Estimates from a network trained on simulations for materials that may not exist (not simulated directly)

According to ML-r2SCAN, RaHfGeO5 in R3 has an ion-clamped dielectric constant of 3.65. According to ML-r2SCAN, amorphous SiO2/HfO2 with an oxide layer of 75% Ca and 25% La (remark: a learned potential made the glass; this method failed a lab check; the HfO2 is largely crystalline) has a shift in threshold voltage of -0.832 V. According to ML-r2SCAN+rVV10, Ge2H8C3 in Im-3m has an electron effective mass of 0.67 m_0. According to ML-HSE06, C18H12O6Si in P-1 has an ion-clamped dielectric constant of 2.98. At the ML-r2SCAN+rVV10 level, Rb6MgBr8 in Fm-3m shows an effective hole mass of 9.0 m_0. At the ML-r2SCAN+rVV10 with HSE06 band edges level, P4mm lead titanate (100)/Ia-3 magnesium phosphide (100) shows a valence-band offset (film minus the substrate) of -1.75 eV. At the ML-RPBE level, the (1 1 0) facet of GdFe6Al6 in Immm shows a chlorine adsorption energy calculated with the RPBE functional of -1.61 eV. According to ML-r2SCAN+rVV10, B16BiAs8P7 in I-4 has an isotropic average of the lattice thermal conductivity tensor at 300 K without isotopic disorder (phonon Boltzmann equation, r2SCAN meta-GGA) of 120 W/(m K). At the ML-PBEsol level, the (0 1 0) facet of Ba7Nb3Ge2O16 in Amm2 shows a vacuum work function of 2.11 eV. According to ML-HSE06, amorphous Al37Y35Si28 oxide (remark: a learned potential made the glass) has a predicted band gap (tail states included) of 5.54 eV. At the ML-HSE06 with spin–orbit coupling level, the InxAl1−xAs (x = 0.625)/In0.25Al0.3125Ga0.4375Sb heterojunction on a (001) InP substrate (remark: this method failed a lab check) shows a valence-band offset (first layer minus the second layer) of -1.01 eV. At the ML-r2SCAN level, the (0 0 1) facet of Y2FeCoGe4 in Amm2 shows a surface energy of 1.22 J m⁻². According to ML-HSE06, a Ba vacancy defect (Vac_Ba) in RbLiBaF4 in Cmcm (remark: further charges may be stable) has a (0/-) level relative to the valence band maximum of 1.29 eV. At the ML-r2SCAN+rVV10 level, P-3m1 magnesium iodide (0001)/P3_121 aluminum phosphate (0001) (remark: this method failed a lab check) shows a separation work of 0.32 J m⁻². According to ML-r2SCAN, Li2ScTaSi2Rh2 in Cm has an electron effective mass of 0.81 m_0. According to ML-HSE06, Fr3CoF6 in C2/m has an ion-clamped dielectric constant of 2.44.